Wherever a method is named below, the value is a machine-learned estimate of what it would give, not a calculation or measurement. Some random noise has been added.

We report the ML-estimated DFT-r2SCAN interfacial segregation energy (energy at the preferred interface site, taking the semiconductor interior as zero) for barium monogermanide (relaxed from COD 2311050) on silicon(100) with Ge substituting for Si at the interface (remark: an idealized interface) as 0.3 eV.
At the ML-estimated DFT-r2SCAN level, the segregation energy (energy change on moving the dopant from inside the semiconductor to its most stable interface site) for an extra Pt atom between lattice sites at the interface that silicon(100) forms with YPb$_{2}$ (relaxed from COD 1523371) (remark: an idealized interface) is -2.75 eV.
In ML-estimated DFT-r2SCAN, the best-site segregation energy (interface minus semiconductor interior) associated with an interstitial N atom where Gd$_{5}$Si$_{3}$ meets silicon(111) (remark: an idealized interface) is -3.5 eV.
For the interfacial dopant segregation energy for substitutional Sb on the Si site at the interface between scandium tantalate and silicon(100) (remark: an idealized interface; a learned potential made the glass), the ML-estimated DFT-r2SCAN value is about -0.27 eV.
Going by ML-estimated DFT-r2SCAN, the interfacial segregation energy (energy at the preferred interface site, taking the semiconductor interior as zero) for Zn at a site normally held by Si at the plane of contact between calcium and silicon(111) (remark: an idealized interface) should be about -1.1 eV.
When a single S atom replacing Si at the junction of Y$_{0.8}$Ta$_{0.2}$O$_{1.7}$ and SiGe$_{3}$(001) (remark: an idealized interface; a learned potential made the glass) is treated with ML-estimated DFT-r2SCAN, the best-site segregation energy (interface minus semiconductor interior) is -2.0 eV.
Checked the ML-estimated DFT-r2SCAN segregation energy (energy change on moving the dopant from inside the semiconductor to its most stable interface site) for the Cr interstitial placed at the ZrIr$_{2}$-on-silicon(100) interface (remark: an idealized interface) and got about -1.5 eV.
For an interstitial vanadium atom at the SiGe(100) face beneath a layer of beryllium (remark: an idealized interface), ML-estimated DFT-r2SCAN gives the best-site segregation energy as -1.6 eV.
We report the ML-estimated DFT-r2SCAN segregation energy (energy change on moving the dopant from inside the semiconductor to its most stable interface site) for a substitutional P atom at the boundary between silicon(100) and a film of silica (remark: an idealized interface; a learned potential made the glass) as -0.5 eV.
Within the ML-estimated DFT-r2SCAN approximation, the solute segregation energy (energy with the dopant at its preferred interface site less that with it in the semiconductor) for one Ta atom in an interstitial position in the interfacial region of Zr$_{3}$Ga$_{2}$/silicon(100) (remark: an idealized interface) takes the value -1.6 eV.
For a single N interstitial at the boundary between SiGe(110) and a film of Sc$_{3}$Si$_{5}$ (remark: an idealized interface), the segregation energy (final minus initial energy as the dopant leaves the semiconductor interior for the best interface site) expected from ML-estimated DFT-r2SCAN is -3.1 eV.
With exchange and correlation described by ML-estimated DFT-r2SCAN, the energy of segregation (dopant at the optimal interface site minus dopant in the semiconductor) for As substituting for Si placed at the Be$_{5}$Au-on-silicon(110) interface (remark: an idealized interface) is -0.90 eV.
